A fitted model's guesses (not calculations):

Calculations on LaScO3(001) with a Zr(0001) overlayer with ML-r2SCAN+rVV10 with HSE06 band edges yield an n-type Schottky barrier height of 1.30 eV.